We used a machine-learned model to estimate what the named method would give for every value below; these are not calculations or measurements. Some random noise has been added.

Within surrogate DFT (r2SCAN), the separation energy per unit area (after relaxation, impurity kept on the side that minimizes the energy) for Ta(110) deposited over hydrogen at a coverage of 0.44 ML on HfO2(101) (tetragonal zirconia structure) (remark: not checked against measurements) comes to about 1.2 J m⁻².
Here the work of separation (relaxed separated slabs minus the joined interface, per unit area, with the impurity on its preferred side) for the interface between Nb(110) and NaCl(110) (rock salt type) containing a sheet density of 4.6e14 hydrogen atoms per cm² (remark: not checked against measurements) is given by surrogate DFT (r2SCAN) as 0.3 J m⁻².
The short answer is that the surrogate DFT (r2SCAN) film-substrate work of separation (including relaxation, with the impurity remaining on the surface where it is more stable) for the CuPd(110)/PtCoO2(11-20) (delafossite type) interface with an amount of nitrogen equivalent to 1/2 ML (remark: not checked against measurements) is about 0.7 J m⁻².
Result for K(110) bonded to TiN(110) (rock salt type) with 7.0e14 oxygen atoms per square centimetre in between (remark: not checked against measurements), surrogate DFT (r2SCAN) level, relaxed work of separation: 1.6 J m⁻².
Result for the Pt(111)/LiCl(110) (rock salt type) junction incorporating 5.5 atoms/nm² of boron (remark: this method failed a lab check: a work of adhesion's change between two substrates), surrogate r2SCAN+rVV10 level, relaxed separation energy per unit area: about 0.59 J m⁻².
